These calculated values have been blurred a little, so none is exact.

Density functional theory with approximate HSE06 puts the metastable transition level below conduction band (0/-1) for N on O's site in monoclinic ZrO2 (P21/c) at 3.8 eV.
Applied to As substituting for Te neighboring a Cd vacancy (As_Te–V_Cd) in cubic cadmium(II) telluride (remark: As_Te–v_Cd(+2) can rearrange into a lower defect; As_Te–v_Cd can rearrange into a lower defect), approximate HSE06 gives the metastable transition level below conduction band (+2/+1) as about 0.69 eV.
At the approximate HSE06 level, the metastable transition level below conduction band (+1/0) for F substituting for O neighboring H in an interstitial position (F_O–H_i) in wurtzite zinc monoxide (P63mc, No. 186) is 0.8 eV.
Approximate HSE06 predicts the metastable transition level below conduction band (-2/-3) for O substituting for N neighboring a Si vacancy (O_N–V_Si) in beta-trisilicon tetranitride (remark: O_N–v_Si can rearrange into a lower defect) to be 3.36 eV.
The approximate HSE06 metastable transition level below conduction band (+1/0) for C on O's site next to interstitial H in monoclinic ZrO2 (P21/c) is 2.06 eV.
Entry for N substituting for O neighboring Si substituting for Zr (N_O–Si_Zr) in monoclinic zirconium(IV) oxide: approximate HSE06 metastable transition level below conduction band (0/-1) = 3.28 eV.
According to approximate HSE06, the metastable transition level below conduction band (+1/0) for Ga on Mg's site in MgO (Fm-3m) equals about 0.49 eV.
System: F on C's site next to N on C's site in 4H-SiC (P63mc); functional: approximate HSE06; metastable transition level below conduction band (+1/0): 0.85 eV.
